Task: estimate the ML-r2SCAN+rVV10 result for As2S3 (No. 144).
Answer: enthalpy of formation -0.1 eV/atom

Task: estimate the ML-r2SCAN+rVV10 result for Pt2Cu2Zn2Ga (No. 139).
Answer: enthalpy of formation -0.4 eV/atom

Q: What does ML-r2SCAN give for Hf2Zr2N3 (No. 71)?
A: The enthalpy of formation is -1.7 eV/atom.

Task: estimate the ML-r2SCAN result for Sr2TiSiP4 (No. 115).
Answer: enthalpy of formation -0.9 eV/atom

Task: estimate the ML-r2SCAN+rVV10 result for Cd2GaAsS2 (No. 36).
Answer: enthalpy of formation -0.6 eV/atom

Task: estimate the ML-r2SCAN+rVV10 result for BeSc2Te4 (C2/m).
Answer: enthalpy of formation -1.1 eV/atom

Task: estimate the ML-r2SCAN result for PaIrGe (F-43m).
Answer: enthalpy of formation -0.8 eV/atom

Task: estimate the ML-r2SCAN result for RbAg3Se2 (No. 12).
Answer: enthalpy of formation -0.5 eV/atom

Q: What does ML-r2SCAN give for Sr9Ca3Ni8N4 (P4/mmm)?
A: The enthalpy of formation is -0.4 eV/atom.

Q: What does ML-r2SCAN give for Sc8Ti2In2Sb3Te2 (No. 12)?
A: The enthalpy of formation is -0.9 eV/atom.

Q: What does ML-r2SCAN give for LaMg2Au2Sn2 (No. 166)?
A: The enthalpy of formation is -0.6 eV/atom.

Task: estimate the ML-r2SCAN+rVV10 result for LuSbO3 (No. 57).
Answer: enthalpy of formation -2.7 eV/atom